* triclinic Cd3 Co6 Sc2 (P-1, triclinic): ML-DFT (r2SCAN) mass density 7.54 g/cc
* tetragonal Hf1 O12 Sn2 Ti3 (I4_1/a, tetragonal): ML-DFT (r2SCAN) integrated intensity of the strongest infrared absorption band 5317 km/mol